## rhombohedral UNO [R-3m]
ML-r²SCAN+rVV10 results
imaginary part of the interband dielectric function at 1 eV: 8.9

## orthorhombic Ga10Cu2La [Fmmm]
ML-r²SCAN results
imaginary part of the interband dielectric function at 1 eV: 83

## La2NbC2 [Pnma]
ML-r²SCAN results
imaginary part of the interband dielectric function at 1 eV: 23.1

## orthorhombic InAgMg2 [Cmcm]
ML-r²SCAN results
imaginary part of the interband dielectric function at 1 eV: 57

## orthorhombic SnVTa14 [Cmmm]
ML-r²SCAN results
imaginary part of the interband dielectric function at 1 eV: 44.0

## Ti5ZnAl [Cmcm]
ML-r²SCAN results
imaginary part of the interband dielectric function at 1 eV: 42.2

## WV2Ge8 [C2/m]
ML-r²SCAN results
imaginary part of the interband dielectric function at 1 eV: 22.5

## AuZnMn [Fddd]
ML-r²SCAN results
imaginary part of the interband dielectric function at 1 eV: 37.2

## monoclinic Ti12Ta2N4O5 [Pm]
ML-r²SCAN results
imaginary part of the interband dielectric function at 1 eV: 34.6

## orthorhombic PtTa2Zn [Ama2]
ML-r²SCAN results
imaginary part of the interband dielectric function at 1 eV: 41.2

## orthorhombic Pt2MgCa3 [Pmc21]
ML-r²SCAN results
imaginary part of the interband dielectric function at 1 eV: 35.7

## tetragonal Co6Fe3AlSi2 [P4/mmm]
ML-r²SCAN results
imaginary part of the interband dielectric function at 1 eV: 7.2